Estimates, from a fitted model

# ML-estimated melting point [K]; ML-estimated Debye temperature [K]; ML-estimated highest phonon frequency [meV]; ML-estimated enthalpy of formation from the elements [eV/atom]; ML-estimated incompressibility [GPa]
Ta5O3 2473 368 59.4 -1.5 280
Ir4P3 1734 293 60.7 -0.54 250
Cu3Br0.098N0.882O0.05 1273 304 81.5 0.14 110
CuI2 (space group Pnnm) 646 137 22.6 -0.22 19
GdO2 2426 402 92.3 -3.3 160
C18H10F3ClO6P4 510 264 407 -0.43 12
K7La3Br16 886 158 21.3 -2.2 17
CaMgF4 1347 483 62.3 -4.1 79
Nb3CrCu2 (space group Fmm2) 1521 343 35.9 0.00 180
dicesium selenide (Cs2Se) 919 114 12.7 -1.3 14
PrHO2 1477 354 290 -2.8 90
B2PtCl8 378 157 113 -0.9 10
Cs3Bi1.66Sb0.34Br9 964 123 24.9 -1.3 13
Bi2Se 813 155 17.7 -0.18 46
Cl4S 254 151 66.1 -0.30 7.4
KDyHNO4 921 298 279 -1.8 43